Values estimated by a neural network for materials that may not exist:

With ML-r2SCAN shifted to the HSE06 gap, we obtain for NaAlZnAg2F8 in P2/c, No. 13 a predicted excess of the optical onset over the energy gap of 0.952 eV.

With ML-r2SCAN+U shifted to the HSE06 gap, we obtain for Rb4CaSr3F12 in Im-3m, No. 229 a predicted excess of the optical onset over the energy gap of 0.249 eV.

With ML-r2SCAN+U+rVV10 shifted to the HSE06 gap, we obtain for TlCrSnCl6 in P312, No. 149 a predicted excess of the optical onset over the energy gap of 0.128 eV.

With ML-r2SCAN+rVV10 shifted to the HSE06 gap, we obtain for HgAl2Se4 in I-4, No. 82 a predicted excess of the optical onset over the energy gap of 0.053 eV.

With ML-r2SCAN+U shifted to the HSE06 gap, we obtain for Mg2MnAsO6 in P1, No. 1 a predicted excess of the optical onset over the energy gap of 0.117 eV.

Calculations on Ca2ZrTiSi2O10 in P-1, No. 2 with ML-r2SCAN shifted to the HSE06 gap yield a predicted excess of the optical onset over the energy gap of 0.106 eV.

With ML-r2SCAN shifted to the HSE06 gap, we obtain for ScGeNpO6 in P42nm a predicted excess of the optical onset over the energy gap of 0.108 eV.

Calculations on I2TcBr4Cl2 in I4/mmm with ML-r2SCAN+rVV10 shifted to the HSE06 gap yield a predicted excess of the optical onset over the energy gap of 0.227 eV.

Calculations on C12H8Ag3N3O7 in P-1, No. 2 with ML-r2SCAN+rVV10 shifted to the HSE06 gap yield a predicted excess of the optical onset over the energy gap of 0.119 eV.

Calculations on WMo2Te6 in P-6m2, No. 187 with ML-r2SCAN+rVV10 shifted to the HSE06 gap yield a predicted excess of the optical onset over the energy gap of 0.160 eV.

With ML-r2SCAN shifted to the HSE06 gap, we obtain for BaBeBr4O12 in P21/c, No. 14 a predicted excess of the optical onset over the energy gap of 0.051 eV.

With ML-r2SCAN+rVV10 shifted to the HSE06 gap, we obtain for Cs2CuF2Cl2 in C2, No. 5 a predicted excess of the optical onset over the energy gap of 0.081 eV.

With ML-r2SCAN shifted to the HSE06 gap+SOC, we obtain for Rb3LaBi2S6 in C2/m, No. 12 a predicted excess of the optical onset over the energy gap of 0.223 eV.

Calculations on K2Mg(TeO3)2 in R-3m with ML-r2SCAN shifted to the HSE06 gap yield a predicted excess of the optical onset over the energy gap of 0.073 eV.

With ML-r2SCAN shifted to the HSE06 gap, we obtain for Cs2SrPa2O7 in C2, No. 5 a predicted excess of the optical onset over the energy gap of 0.468 eV.

With ML-r2SCAN+rVV10 shifted to the HSE06 gap, we obtain for CsKMgBr4 in I4mm, No. 107 a predicted excess of the optical onset over the energy gap of 0.180 eV.